Compound  Space group  Method  B_0 [GPa]
triclinic Co₂K₃Sb₃Se₉  P1̄  ML-r2SCAN+rVV10  20.6
triclinic Cr₆P₄S₇I₂O₁₄  P1  ML-r2SCAN+U  29.8